Estimates, from a fitted model

Columns: ML-estimated thermal conductivity κ [W/(cm K)]; ML-estimated formation enthalpy [eV per atom]; ML-estimated bulk modulus [GPa]; ML-estimated Debye temperature [K]
MnTl2Ge2S5 | 0.008, -0.58, 31.9, 184
barium gallium antimonide Ba3GaSb3 | 0.009, -1.03, 30.6, 182
YbMn2Bi2 intermetallic | 0.029, -0.36, 39.2, 172
Cd0.97Zn0.03SiP2 | 0.12, -0.29, 87, 364
LiBa3SiCl3O4 | 0.012, -3.04, 51, 280
Mg(CdAs)2 | 0.017, -0.38, 56, 231
zirconium cobalt germanide Zr5CoGe3 (P6_3/mcm) | 0.09, -0.86, 134, 384
selenium(VI) fluoride | 0.015, -1.62, 6.9, 152
CuMg intermetallic | 2.0, -0.10, 69, 341
HoICl6 | 0.0074, -1.39, 10.7, 140
Nd2Ge2S7 | 0.011, -1.36, 48.9, 272
tantalum platinum phosphide Ta5Pt4P4 | 0.060, -0.76, 238, 282
vanadium thallium selenide V2Tl4Se11 | 0.0050, -0.41, 23.0, 137
Ca2.958Mn0.003Fe0.099Al1.843In0.097Si3O12 | 0.064, -3.38, 168, 802
lithium silver indium selenide Li0.86Ag0.14InSe2 | 0.022, -0.89, 35.3, 211
ordered MnTe0.5Se1.5 | 0.016, -0.55, 41.6, 230
aluminum gallium nitride Al0.31Ga0.69N | 0.33, -1.02, 203, 690
cesium tantalum oxide Cs2Ta4O11 | 0.020, -2.97, 106, 323
Bi1.5Sb0.5Te0.84Se2.16 | 0.0074, -0.24, 44.3, 177
Ca5Ce2N6 | 0.044, -1.35, 97, 432
K2YLuF8 | 0.027, -4.02, 58, 328
zirconium yttrium oxide Zr0.9Y0.1O1.926 | 0.029, -3.80, 183, 550
CeOSbTe2 | 0.0073, -1.55, 49.4, 179
Ag3TaTe4 | 0.011, -0.24, 20.1, 131